# Neural-network predictions (not first-principles results)

ML-r2SCAN with HSE06's shift gives amorphous Hf92Zn8 oxynitride with 22% N (remark: a learned potential made the glass; this method failed a lab check) an estimated band gap energy by the Tauc method of 3.85 eV.